Surrogate-model predictions

1. fcc Ac(100)/AlB2-type ThNi2(10-11): surrogate r2SCAN+rVV10 work of interfacial separation 2.13 J m-2
2. tetragonal MnF2(100)/trirutile MgTa2O6(101): surrogate r2SCAN+rVV10 work of interfacial separation 1.26 J m-2
3. tetragonal Pd4S(100)/monoclinic ZnV2O6(201): surrogate r2SCAN+rVV10 (remark: this method failed a lab check: work of separation) work of interfacial separation 1.07 J m-2
4. tetragonal Zr5Te4(100)/cubic LaMg2(110): surrogate r2SCAN+rVV10 work of interfacial separation 1.06 J m-2
5. tetragonal AgInSe2(101)/cubic RbCl(110): surrogate r2SCAN+rVV10 work of interfacial separation 0.39 J m-2
6. rhombohedral Th3N4(01-15)/tetragonal Ag2BaGeS4(100): surrogate r2SCAN+rVV10 work of interfacial separation 0.72 J m-2
7. cubic LuRh2(110)/tetragonal Ta5Si3(110): surrogate r2SCAN+rVV10 work of interfacial separation 5.27 J m-2
8. tetragonal TaO2(101)/perovskite GdScO3(110): surrogate r2SCAN+rVV10 (remark: this method failed a lab check: work of separation) work of interfacial separation 2.58 J m-2
9. Rh(001) in contact with RhSi(001): surrogate r2SCAN+rVV10 (remark: this method has passed no lab check, and failed one on pairs that react) work of separation (WoS) 4.05 J m-2
10. tetragonal TaP(001)/SiO2(001) [I-42d]: surrogate r2SCAN+rVV10 (remark: this method failed a lab check: work of separation) work of interfacial separation 3.19 J m-2
11. Pm-3m BaNbO3(100) on Fm-3m Au(111): surrogate r2SCAN+rVV10 work of interfacial separation 1.8 J m-2
12. Cu3Au(111) in contact with CoSi(110): surrogate r2SCAN+rVV10 (remark: this method has passed no lab check, and failed one on pairs that react) work of separation (WoS) 2.72 J m-2
13. cubic HoTe(100)/hexagonal Sr(10-10): surrogate r2SCAN+rVV10 work of interfacial separation 0.92 J m-2
14. hexagonal CrSb(10-10)/cubic ZrRu(111): surrogate r2SCAN+rVV10 work of interfacial separation 3.14 J m-2
15. TaN(10-10) [P-62m]/tetragonal InGaP2(100) [zincblende (110)]: surrogate r2SCAN+rVV10 (remark: this method failed a lab check: work of separation) work of interfacial separation 2.09 J m-2
16. Pm-3m Ti3AlN(100) on R-3m Bi(01-12): surrogate r2SCAN+rVV10 work of interfacial separation 1.74 J m-2